Learned estimates of DFT results (not simulated directly)

Formula & Space group & System & Method & Remark & Result \\
\hline
zirconium sulfide Zr$_{2}$S$_{3}$ & R$\bar{3}$c & - & ML-r²SCAN & - & bulk modulus 102 GPa \\
sodium cadmium indium sulfide NaCd$_{2}$InS$_{4}$ & R32 & N dopant on a S site ($\mathrm{N_{S}}$) & ML-DD-RSH-CAM & further charges may be stable & transition level above valence band (0/-1) 1.90 eV \\
Sr$_{2}$HCl$_{2}$F & P$\bar{4}$m2 & - & ML-r²SCAN & - & hole mass 4.1 m_e \\
scandium antimonide ScSb & F$\bar{4}$3m & (100) face & ML-LDA & - & ionization energy 5.10 eV \\
SbPS$_{4}$N$_{2}$Cl$_{12}$ & Immm & - & ML-r2SCAN+rVV10 & - & estimated band gap 1.85 eV \\
Sr$_{2}$Ca(BO$_{3}$)$_{2}$ & C2/m & C dopant on an O site ($\mathrm{C_{O}}$) & ML-HSE06 & further charges may be stable & transition level above valence band (0/-1) 3.48 eV \\
C$_{5}$H$_{7}$AgO$_{2}$ & P2$_{1}$/c & (100) face, from the bulk band edges & ML-r2SCAN+rVV10 & - & ionization energy 5.08 eV \\
KNbO$_{3}$/KSbO$_{3}$ heterojunction, pseudomorphic on SrHf$_{0.75}$Ti$_{0.25}$O$_{3}$(001) & - & - & an ML model of a dielectric-dependent hybrid with spin–orbit coupling & this method failed a lab check & hole barrier from the first layer into the second 0.30 eV \\
glassy La$_{2}$O$_{3}$–Lu$_{2}$O$_{3}$–Ta$_{2}$O$_{5}$ (46 mol% La$_{2}$O$_{3}$, 32 mol% Lu$_{2}$O$_{3}$, 22 mol% Ta$_{2}$O$_{5}$) & - & - & ML-r2SCAN+rVV10 & a learned potential made the glass & density 7.61 g/cm³ \\
molybdenum platinum bismuth antimonide MoPt$_{5}$Bi$_{6}$Sb$_{6}$ & P$\bar{3}$ & (10$\bar{1}$1) face & ML-r²SCAN & - & adsorption energy of OOH by r2SCAN 3.35 eV \\
lutetium aluminum molybdenum oxide Lu$_{17}$Al$_{6}$MoO$_{36}$ & P1 & O–Mo antisite pair, charge: 0 & ML-r²SCAN & - & energy to exchange two nearby atoms 7.62 eV \\
Cu2MoO4 & P-42m & - & ML-r2SCAN+rVV10 & without LO-TO splitting & highest zone-center phonon 866 cm⁻¹ \\
glassy Ta$_{2}$O$_{5}$–HfO$_{2}$–Al$_{2}$O$_{3}$ (53.3 mol% Ta$_{2}$O$_{5}$, 33.3 mol% HfO$_{2}$, 13.3 mol% Al$_{2}$O$_{3}$) & - & - & ML-r2SCAN with HSE06's shift & a learned potential made the glass; this method failed a lab check & estimated Tauc gap 4.79 eV \\
glassy B$_{10}$C$_{45}$H$_{41}$N$_{4}$ (density 2.918 g/cm³) & - & - & ML-r2SCAN+rVV10 & a learned potential made the glass & Young's modulus 533 GPa \\
Ag$_{2}$CdSiS$_{4}$ & I$\bar{4}$2m & Pd dopant on an Ag site ($\mathrm{Pd_{Ag}}$) & an ML model of the study of a defect (r2SCAN, against HSE06's band edges) & further charges may be stable & defect's formation energy in mid-gap, under the growth that favours it 1.05 eV \\
lithium indium sulfide LiInS$_{2}$ & I$\bar{4}$2d & - & ML-r2SCAN, averaged at 300 K, over all directions & - & mean hole mass 1.11 mₑ \\